Approximate values: calculated results with some random noise added.

If you need the energy change on segregation from the bulk for the B impurity occupying Si site 2 in the amorphous Ti$_{0.50}$Si$_{0.50}$ contact film on Si (sample 3, neighbouring atoms: 4 Ti and 4 Si), approximate r2SCAN (Ansatz, unrelaxed, k points: 4) gives -1.14 eV.
Note on the fluorine–scandium complex (F$_{O}$–Sc$_{Hf}$) in ferroelectric orthorhombic HfO$_2$: lowest energy found relative to the nearest-neighbour configuration for defects 4.02 Å apart in charge state 0 with approximate r²SCAN is 0.40 eV.
What does approximate HSE give for the binding energy of the complex (energy cost of separating the pair) for neutral pair from neutral constituents of the phosphorus–hydrogen complex (P$_{S}$–H$_{i}$) in 2H-MoS$_2$ (P6$_3$/mmc, no. 194)? about 3.05 eV.
For a system consisting of the fluorine–zinc complex (F$_{O}$–Zn$_{Ga}$) in monoclinic Ga$_2$O$_3$, the approximate PBE0 binding energy of the complex (energy cost of separating the pair) for (F$_{O}$-Zn$_{Ga}$) (q = 0) formed from F$_{O}$ (q = +1) + Zn$_{Ga}$ (q = -1) is 0.53 eV.
Approximate r2SCAN+rVV10 with HSE06 band edges valence band lineup (HfSe$_3$ measured from LaOI) for a LaOI/HfSe$_3$ heterobilayer (remark: this method failed a lab check: barrier for holes): about 1.09 eV.
The approximate HSE06 (Ansatz, unrelaxed, spin orbit: False) energy change on segregation from the bulk for a substitutional antimony dopant at the amorphous-Ti$_{0.50}$Si$_{0.50}$-on-Si contact (wide sample 9, atomic layer 1, Si site 2, neighbouring atoms: 1 Ti and 4 Si) is -0.9 eV.
If you need the binding energy of the complex (energy cost of separating the pair) for (Cl$_{O}$-Sn$_{Zn}$) (q = +3) formed from Cl$_{O}$ (q = +1) + Sn$_{Zn}$ (q = +2) for the chlorine–tin complex (Cl$_{O}$–Sn$_{Zn}$) in B4 OZn, approximate HSE gives about -1.52 eV.
We consider Nb on Ti's site next to Sc on Ti's site in tetragonal SrTiO3 (I4/mcm) (remark: sensitive to the host's soft mode; the perfect host can distort, which the reference lacks), for which the approximate HSE binding energy of the complex (energy cost of separating the pair) for neutral pair from neutral constituents is about 2.71 eV.
Estimated metastable (2-/3-) charge transition level below the CBM for the carbon–magnesium complex (C$_{Si}$–Mg$_{Si}$) in beta-N$_4$Si$_3$ (approximate HSE): 0.7 eV.
Result for Au(111) on AlN(11−20) (wurtzite structure) (remark: this method failed its lab check), approximate r2SCAN+rVV10 level, work of separation: about 1.61 J/m^2.
Applied to a Σ3(111) grain boundary in Cu with C in hole 3 and its roomy atom taken out and its tight atom taken out, approximate r2SCAN (Ansatz, relaxing) gives the segregation energy per point defect as -0.42 eV.
Approximate HSE predicts the binding energy of the complex (energy cost of separating the pair) for neutral pair from neutral constituents for As on N's site next to interstitial Li in wurtzite GaN (P63mc) to be 0.5 eV.
